Machine-learning estimates, not calculations

* 3C-SiC (space group F-43m), nearest-neighbor pair of Zn in place of one C atom and Bi on the C site: ML-HSE06 binding energy (attraction positive) for Bi_C(+1) + Zn_C(0) → Bi_C–Zn_C(+1) 0.89 eV
* wurtzite ZnO, nearest-neighbor pair of a Be interstitial and Ge at a Zn site: ML-predicted HSE06 defect-pair binding energy for Ge_Zn(0) + Be_i(+2) + e⁻ → Ge_Zn–Be_i(+1) 0.71 eV
* zinc-blende InP (space group F-43m), single Y atom replacing In directly beside one P atom in an interstitial position: ML-predicted HSE06 binding energy at E_F = the valence band's top 0.32 eV
* wurtzite GaN, C_N-F_N pair: ML-estimated HSE06 charge-neutral pair binding energy 2.5 eV